Machine-learning estimates, not calculations

Within ML-predicted r2SCAN+rVV10, a film of TaB$_{2}$ (10-11) on hexagonal MoS$_{2}$ (0001) (remark: this method failed a lab check: work of separation) is found to have a work of separation of 0.5 J/m².

the Sn (100)/ZnTiO$_{3}$ (10−14) interface was studied in ML-predicted r2SCAN+rVV10 (remark: this method failed a lab check: a work of adhesion's change between two substrates), where its work of separation equals 0.5 J/m².

Within ML-predicted r2SCAN+rVV10, the Be (0001)/Zr-terminated SrZrO$_{3}$ (101) interface (remark: this method failed a lab check: a work of adhesion's change between two substrates) is found to have a work of separation of 1.3 J/m².

a film of LaMg (100) on SrNbO$_{3}$ (010) was studied in ML-predicted r2SCAN+rVV10, where its work of separation equals 2.9 J/m².

a film of Zr$_{3}$Te (110) on ZrN (100) was studied in ML-predicted r2SCAN+rVV10, where its work of separation equals 2.9 J/m².

Within ML-predicted r2SCAN+rVV10, Im-3m Fe(110) on F-43m BeTe(100) (remark: this method failed a lab check: work of separation) is found to have a work of separation of 1.7 J/m².

a film of CuTe (001) on NbB$_{2}$ (0001) was studied in ML-predicted r2SCAN+rVV10, where its work of separation equals 2.1 J/m².

a film of BaB$_{2}$Se$_{6}$ (001) on HfSe$_{3}$ (001) was studied in ML-predicted r2SCAN+rVV10, where its work of separation equals 0.3 J/m².